Estimates, from a fitted model

Columns: ML-estimated lattice constant a [Å]; ML-estimated highest optical phonon frequency [cm⁻¹]
hexagonal Ni2SbSe2 (No. 194), 3.691, 280
tetragonal Y2LuIO4 (No. 123), 4.000, 640
trigonal Nd0.12BW1.88 (No. 162), 7.39, 610
Ca0.5Sr1.5LuNbO6 (I4/m), 6.70, 810
LaSn1.84Pb1.16 (Pm-3m), 4.623, 130
hexagonal CrZrN4 (No. 191), 5.213, 940
cubic Fe3Sc (No. 221), 4.219, 310
cubic CsCa0.97Tm0.03Br3 (No. 221), 6.153, 200
tetragonal Mo2Cu2Sc2Sr3O5 (No. 139), 4.308, 570
cubic In1.9Zr0.1O3 (No. 206), 10.43, 670
tetragonal Sn3PtSr4O12 (No. 83), 6.40, 760
trigonal CeNa2As2 (No. 164), 4.665, 230
Tb9Bi5O5 (P4/n), 5.993, 360
Ge50Cu33In17 (Fm-3m), 6.065, 220
hexagonal Na0.71Mg2.05Al4.57Ga0.05Si1.16Fe0.26O12 (No. 176), 9.45, 1000
tetragonal CoSrGe4O10 (No. 130), 7.70, 910